| Crystal | Symmetry | System | Functional | Remark | Result |
|---|---|---|---|---|---|
| Ag2Al2Te3Se | No. 5 | Al vacancy (V_Al) | ML-DFT-HSE06 | further charges may be stable | (+/0) thermodynamic transition level above the valence band edge 0.4 eV |
| La2RuIrC2N2 | No. 115 | - | ML-DFT-r2SCAN | - | formation energy from the elements -0.8 eV atom⁻¹ |
| KLuMo2O8 | No. 60 | - | ML-DFT-r2SCAN | - | shear modulus μ 20 GPa |
| ZnIn2O4 | No. 227 | at 300 K | ML-r2SCAN+U | - | κ_L (isotopically pure) 19 W/(m·K) |